These calculated values have been blurred a little, so none is exact

{"formula": "monoclinic HfO2", "sg": "P21/c", "case": "nearest-neighbor pair of a V_O vacancy and substitutional aluminum on the hafnium sublattice", "xc": "approximate HSE06", "energy gain upon Al_Hf(0) + v_O(+2) → Al_Hf–v_O(+2) [eV]": 1.07}